Surrogate-model predictions

Task: estimate the estimated HSE06 result for the Lu_Hf-Fe_i pair in ferroelectric orthorhombic HfO2 (remark: shallow levels aren't counted).
Answer: distance of the 0/-1 level below the conduction band 2.25 eV

Q: What does ML-HSE06 give for a complex of N substituting for O and Y substituting for Ga at nearest-neighbour separation in β-Ga2O3 (remark: shallow levels aren't counted)?
A: The CBM-referenced depth of ε(0/-1) is 1.79 eV.

Q: What does ML-HSE06 give for the Pt_Si-H_i complex in zinc-blende SiGe [F-43m] (an ordered alloy) (remark: shallow levels aren't counted)?
A: The transition level below conduction band (+1/0) is 0.85 eV.